Estimates, from a fitted model

For each compound: ML-estimated elastic constant C12 [gigapascals]; ML-estimated formation enthalpy [eV per atom]; ML-estimated bulk modulus [gigapascals]; ML-estimated linear coefficient of thermal expansion [ppm/K]
Zr(SeO₄)₂, 60, -1.6, 63, 9.2
BaCa₀.₄₇Nb₀.₅₃O₃, 73, -3.3, 125, 9.7
cubic Nb₀.₇Ni₀.₃ [Fm3̄m], 140, -0.13, 206, 9.0
HfIn, 74, -0.30, 101, 10.6
Ba2OF2, 48, -3.7, 60, 18.6
Lu₀.₇Nd₀.₃, 29, -0.09, 43.1, 10.6
TaO0.1305N0.7395, 190, -1.2, 310, 6.1
EuS₀.₉₅Se₀.₀₅, 12, -2.5, 60, 14.5